MgCaFe4O8 (space group #162) was studied in ML-r²SCAN+U (remark: without LO-TO splitting), where its ω_max(Γ) equals 743 cm⁻¹.

Within ML-DFT-r2SCAN, La4In2O9 (space group P21/c) is found to have a bulk modulus B_0 of 105 GPa.

Within ML-r²SCAN+rVV10, amorphous aluminum strontium oxide (Sr/(Al+Sr) = 0.09) (remark: a learned potential made the glass) is found to have a density (d) of 3.27 g/cm^3.

A neutral H vacancy in C4H5N5O4 (space group Pc) (H-rich) was studied in ML-DFT-r2SCAN, where its formation energy equals 1.83 eV.

Cmcm HfSi2(001) on I23 Bi12SiO20(110) was studied in ML-r²SCAN+rVV10 (remark: this method failed a lab check), where its work of separation (WoS) equals 1.58 J/m2.

Within ML-RPBE, the (10-10) Ta3SeI7 surface (space group #186) is found to have an E_ads(H) from RPBE of 0.57 eV.

Within an ML model of a learned potential, amorphous As66Ti34 oxide is found to have a mass per unit volume of 3.75 g/cm^3.

the Si(111)–TaRu interface, with Al segregated at the interface was studied in ML-DFT-r2SCAN, where its energy per unit interface area equals -0.12 J/m2.